At the ML-r2SCAN+U level, BiCrBO5 in C2/c shows a predicted band gap of 0.00 eV.
At the ML-r2SCAN+rVV10 level, BL CrOCl (remark: this method failed a lab check) shows a work of separation of 0.238 J/m².
At the ML-r2SCAN+rVV10 with HSE06 band edges level, the La self-interstitial in orthorhombic lanthanum thorium sulfide La2ThS5 in Pnma, #62 (remark: further charges may be stable) shows a transition level above valence band (+1/0) of 2.18 eV.
At the ML-r2SCAN with HSE06's shift level, Si55Te15Se30 glass (remark: a learned potential made the glass; this method failed a lab check) shows a predicted Tauc gap of 1.53 eV.
According to ML-DFT-r2SCAN, monoclinic mercury niobium oxide HgNb2O6 in C2/m, #12 has a shear modulus of 37.1 GPa.
At the ML-DFT-HSE06 level, H vacancy in RbBr·H2O in Pmma (remark: further charges may be stable) shows a transition level above valence band (+1/0) of 1.33 eV.
At the ML-DFT-r2SCAN level, hexagonal tantalum tin silicide TaSnSi in P-62m, #189 shows a predicted band gap of 0.00 eV.
According to ML-DFT-r2SCAN, Sr2RuF8 in C2/m (remark: without LO-TO splitting) has a highest zone-center phonon of 638 cm⁻¹.
At the ML-r2SCAN+rVV10 level, monoclinic silver hafnium fluoride AgHfF7 in P21, #4 shows a bulk modulus of 43.9 GPa.
According to ML-r2SCAN+U, orthorhombic beryllium copper nickel oxide Be7Cu2Ni15O21 in Imma, #74 has a shear modulus of 100 GPa.
At the ML-DFT-HSE06 level, monoclinic magnesium cadmium bismuth selenide MgCd2Bi2Se6 in P21/c, #14 shows a static dielectric constant of 36.7.
At the ML-r2SCAN+rVV10 with HSE06 band edges level, rhombohedral CuRhO2 (01-12)/tetragonal SnO (001) shows a valence offset (film less substrate) of -0.68 eV.
At the ML-r2SCAN+rVV10 level, the CuZn (110)/delafossite-structured CuAlO2 (01−12) interface (remark: this method failed a lab check) shows a work of separation of 0.98 J/m².
According to ML-DFT-r2SCAN, Ba dissolved in Mo at 700 K has a free energy of segregation to grain boundaries of -2.53 eV.
At the ML model of the study of a defect (r2SCAN, against HSE06's band edges) level, a Sc-on-Ag substitution in tetragonal Ag2CdSiS4 in I-42m, #121 (remark: further charges may be stable) shows a defect's formation energy in mid-gap, under the growth that favours it of 2.03 eV.
According to ML-r2SCAN+rVV10, Ta0.75Al0.25O1.125N0.75 glass (remark: a learned potential made the glass) has a density of 7.86 g/cm³.
According to ML-DFT-PBEsol, monoclinic Tl2FeAsPO6 in C2/m, #12 has a bulk modulus of 47.8 GPa.
At the ML model of a dielectric-dependent hybrid with spin–orbit coupling level, KTa0.75Nb0.25O3/NaSbO3 on KNbO3(001) (remark: this method failed a lab check) shows a hole barrier from the first layer into the second of 0.41 eV.
At the ML-r2SCAN+rVV10 level, amorphous Al56S39Zr5 oxynitride with 34% N (remark: a learned potential made the glass) shows a formation energy of -2.13 eV/atom.
At the ML-r2SCAN+rVV10 with HSE06 band edges level, the NiAl (110)/wolframite-structured InTaO4 (010) interface shows an electron barrier of 1.46 eV.
According to an ML model of a learned potential, Al9Te67Se24 glass has a density of 5.29 g/cm³.
At the ML-r2SCAN+rVV10 level, W0.56Ca0.44O0.748N0.915 glass (remark: a learned potential made the glass) shows a formation energy of -1.83 eV/atom.
At the ML-HSE06 on a learned potential's paths level, vacancy-mediated Sr self-diffusion in monoclinic strontium phosphide Sr5P8 in C2/m, #12 (ion charge: 2, path: the easiest) shows a migration barrier of 1.43 eV.
At the ML-r2SCAN with HSE06's shift level, 79.5MgO·20.5Ta2O5 glass (remark: a learned potential made the glass; this method failed a lab check) shows a predicted Tauc gap of 5.04 eV.
At the ML-r2SCAN+rVV10 level, the Zn (0001)/sinoite-structured Si2N2O (010) interface (remark: this method failed a lab check) shows a work of separation of 1.14 J/m².
At the ML-DFT (LDA) level, the monoclinic Mn3SbTe2 (0 0 1) surface in Cm, #8 shows a surface energy of 0.38 J/m².
According to ML-DFT-r2SCAN, the (110) surface of Be2Ag2AsP3 in C2 has a surface energy of 0.67 J/m².
At the ML-r2SCAN+rVV10 with HSE06 band edges level, cubic NaBr (100)/cubic NbRuSb (110), fit 2 shows a valence offset (film less substrate) of -3.74 eV.
At the ML-r2SCAN+rVV10 level, monolayer Bi2Se3/Ti2CCl2 shows a unrelaxed work of separation of 0.24 J/m².
According to an ML model of a dielectric-dependent hybrid with spin–orbit coupling, β-Al1.25In0.25Ga0.5O3/β-Al0.75In0.25GaO3 on β-In0.25Ga1.75O3(001) (remark: this method failed a lab check) has a hole barrier from the first layer into the second of -0.17 eV.
At the ML-r2SCAN+rVV10 level, monolayer MoS2/Fe (100) shows a unrelaxed work of separation of 1.57 J/m².
According to ML-r2SCAN+U, CrTi2(AsO4)3 in C2/c has a hole mass of 12.9 m_e.